Estimates for ideal, clean interfaces

Bi2Te2S(0001) [R-3m] on GeO2(100) [P42/mnm]
functional: ML-r2SCAN+rVV10
separation work: 0.2 J/m2

Pr2O2Se(0001) [P-3m1] on AlAs(111)A [F-43m]
functional: ML-r2SCAN+rVV10
separation work: 1.8 J/m2

ScAuSn(100) [F-43m] on TiO2(100) [P42/mnm]
functional: ML-r2SCAN+rVV10
separation work: 1.7 J/m2

TmAu(110) [Pm-3m] on Ta3B2(100) [P4/mbm]
functional: ML-r2SCAN+rVV10
separation work: 3.2 J/m2

Ni3Si(110) [Pm-3m] on HgCdO2(100) [C2/m]
functional: ML-r2SCAN+rVV10
remark: this method failed a lab check: work of separation
separation work: 2 J/m2

HfTe3(001) [P21/m] on RbCl(110) [Fm-3m]
functional: ML-r2SCAN+rVV10
remark: this method failed a lab check: work of separation
separation work: 0.2 J/m2

Fm-3m PaN(100) on P63/m Ti3Se4(10-10)
functional: ML-r2SCAN+rVV10
separation work: 1.9 J/m2

Pm-3m HoMg(110) on R-3m NaScO2(10-14)
functional: ML-r2SCAN+rVV10
remark: this method failed a lab check: work of separation
separation work: 1.1 J/m2

Hf3Si2(110) [P4/mbm] on Lu2Sn2O7(110) [Fd-3m]
functional: ML-r2SCAN+rVV10
remark: this method failed a lab check: work of separation
separation work: 4 J/m2

SrBi2O4(100) [C2/m] on SiB3(010) [Imma]
functional: ML-r2SCAN+rVV10
separation work: 1 J/m2

ZrSiSe(001) [P4/nmm] on LaOF(101) [P4/nmm]
functional: ML-r2SCAN+rVV10
remark: this method failed a lab check: work of separation
separation work: 0.5 J/m2

SiTe2(10-10) [P-3m1] on YGe(111) [Cmcm]
functional: ML-r2SCAN+rVV10
separation work: 1.2 J/m2

GaP(100) [F-43m] on NdOCl(001) [P4/nmm]
functional: ML-r2SCAN+rVV10
separation work: 0.6 J/m2

ZrTe2(0001) [P-3m1] on Tb(0001) [P63/mmc]
functional: ML-r2SCAN+rVV10
separation work: 1.9 J/m2

Co2MnSi(111) [Fm-3m] on Ti5Se4(100) [I4/m]
functional: ML-r2SCAN+rVV10
separation work: 2.4 J/m2

TaB2(10-12) [P6/mmm] on K2PtCl6(100) [Fm-3m]
functional: ML-r2SCAN+rVV10
remark: this method failed a lab check: work of separation
separation work: 1 J/m2

W(100) [Im-3m] on SrTe(100) [Fm-3m]
functional: ML-r2SCAN+rVV10
remark: this method failed a lab check: work of separation
separation work: 1.4 J/m2

YNi2(111) [Fd-3m] on LaMg(111) [Pm-3m]
functional: ML-r2SCAN+rVV10
separation work: 2.6 J/m2

KLaO2(10-14) [R-3m] on Sb2S3(100) [Pnma]
functional: ML-r2SCAN+rVV10
separation work: 0.4 J/m2

Ta3AlC2(0001) [P63/mmc] on PtCoO2(01-12) [R-3m]
functional: ML-r2SCAN+rVV10
separation work: 4.2 J/m2

Li2Te(110) [Fm-3m] on BiO2(11-1) [C2/c]
functional: ML-r2SCAN+rVV10
separation work: 1.1 J/m2

rock salt-structured NbN(001) with a Pt(001) overlayer
functional: ML-r2SCAN+rVV10
remark: this method has passed no lab check, and failed one on pairs that react
ideal work of separation (W_sep): 3.7 J/m2

Im-3m Cs(100) on P6/mmm NdGa2(10-12)
functional: ML-r2SCAN+rVV10
separation work: 0.9 J/m2

P4/mmm FePd(101) on Pnnm PtO2(100)
functional: ML-r2SCAN+rVV10
remark: this method failed a lab check: work of separation
separation work: 3.8 J/m2

CoAl(110) on Mg-ended KMgF3(001) (cubic perovskite structure)
functional: ML-r2SCAN+rVV10
remark: this method failed a lab check: a work of adhesion's change between two substrates
ideal work of separation (W_sep): 0.5 J/m2

Ho(0001) [P63/mmc] on SrMg2Sb2(0001) [P-3m1]
functional: ML-r2SCAN+rVV10
remark: this method failed a lab check: work of separation
separation work: 1.6 J/m2

Si3N4(0001) (β-silicon nitride type) with an Ag(111) overlayer
functional: ML-r2SCAN+rVV10
remark: this method failed its lab check
ideal work of separation (W_sep): 1 J/m2

LaGa2(10-12) [P6/mmm] on Ti2C(100) [Fd-3m]
functional: ML-r2SCAN+rVV10
separation work: 2.5 J/m2

P63/mmc Zn(0001) on Pnma Ca2Sn(100)
functional: ML-r2SCAN+rVV10
remark: this method failed a lab check: work of separation
separation work: 1.4 J/m2

W2C(010) [Pbcn] on NiAs(10-10) [P63/mmc]
functional: ML-r2SCAN+rVV10
separation work: 2.9 J/m2

PbCl2(001) [Pnma] on BaAl2O4(0001) [P6322]
functional: ML-r2SCAN+rVV10
separation work: 0.9 J/m2

MgWO4(010) [P2/c] on Sr4As2O(001) [I4/mmm]
functional: ML-r2SCAN+rVV10
separation work: 1 J/m2